Estimated by a model fitted to DFT

Crystal; Space group; Case; Functional; Result
zinc-blende GaAs; -; single Re atom replacing Ga adjacent to O occupying one As site; ML-predicted HSE06; binding energy of the -1 complex 0.8 eV
cubic BAs; F-43m; Ni substituting for B in the first coordination shell of Sr substituting for B; ML-predicted HSE06; binding energy (positive if they attract) (Fermi level at mid-gap) 0.31 eV
monoclinic ZrO2; -; Si_Zr substitutional defect as a nearest neighbour of one In atom in place of a host Zr atom; ML-HSE06; binding energy (Fermi level at the host's own trapped hole's level) 0.48 eV
diamond; -; Be_C-Co_i pair; surrogate HSE06; binding energy of the 0 complex 2.93 eV
wurtzite ZnO; -; complex of chlorine in place of one oxygen atom and a lithium interstitial; estimated HSE06; binding energy for E_F pinned at the conduction band's bottom -0.43 eV
Si2N2O; Cmc21; O_N-Zr_Si complex; ML-estimated HSE06; pair binding energy at total charge +1 0.77 eV
β-Ga2O3; -; Si on Ga's site next to interstitial Cr; ML-predicted HSE06; binding energy (positive if they attract) (Si_Ga(+1) + Cr_i(+3) → Si_Ga–Cr_i(+4)) -1.03 eV
2H-WSe2; P63/mmc; 1NN complex of substitutional F on the Se site with one As atom in place of a host Se atom; surrogate HSE06; binding energy associated with As_Se(-1) + F_Se(+1) → As_Se–F_Se(0) 0.62 eV
hexagonal GeO2; -; nearest-neighbor pair of substitutional sulfur on the oxygen sublattice and niobium in place of one germanium atom; ML-HSE06; binding energy (positive if they attract) (Nb_Ge(+1) + S_O(+2) → Nb_Ge–S_O(+3)) -0.71 eV
β-Si3N4; -; Li_Si substitution paired with Sr replacing a Si atom; estimated HSE06; binding energy of the pair in charge state -4 -0.8 eV
anatase TiO2; I41/amd; interstitial H next to interstitial vanadium (V, which isn't a vacancy); estimated HSE06; binding energy (positive if they attract) (H_i(+1) + vanadium_i(+2) → H_i–vanadium_i(+3)) -0.12 eV
wurtzite GaN; -; substitutional P on the N site immediately neighbouring an interstitial Na atom; surrogate HSE06; binding energy with the Fermi level at the conduction band's bottom 0.22 eV
4H-SiC; -; Pt atom occupying a Si site paired with Si replacing a C atom; estimated HSE06; binding energy (positive if they attract) (Pt_Si(0) + Si_C(0) → Pt_Si–Si_C(0)) 1.33 eV
molybdenite (MoS2); P63/mmc; nearest-neighbor pair of O at a S site and Al in place of one Mo atom; surrogate HSE06; association energy for Al_Mo(-2) + O_S(0) → Al_Mo–O_S(-2) 0.35 eV
h-BN; P63/mmc; N on B's site next to interstitial Mn; ML-predicted HSE06; pair binding energy (N_B(-1) + Mn_i(0) → N_B–Mn_i(-1)) 3.58 eV
polar orthorhombic HfO2; -; Si-on-Hf substitution directly beside one S atom in place of a host O atom; ML-estimated HSE06; binding energy associated with S_O(+6) + Si_Hf(+1) + h⁺ → S_O–Si_Hf(+8) 2.91 eV